Estimates for ideal, clean interfaces

{"formula": "P63/mmc Hf(0001) on Pm-3m LaZn(100)", "xc": "ML-r²SCAN+rVV10", "work of interfacial separation [J/m2]": 2.9}
{"formula": "TiH₂(112) with a Ti₂GaN(101̄0) overlayer", "xc": "ML-r²SCAN+rVV10", "work of interfacial separation [J/m2]": 1.5}
{"formula": "Pnma PdGe(101) on Pbam Y4C5(110)", "xc": "ML-r²SCAN+rVV10", "work of interfacial separation [J/m2]": 2}
{"formula": "RbHgF₃(110) with a TaTe₄(100) overlayer", "xc": "ML-r²SCAN+rVV10", "remark": "this method failed a lab check: work of separation", "work of interfacial separation [J/m2]": 0.4}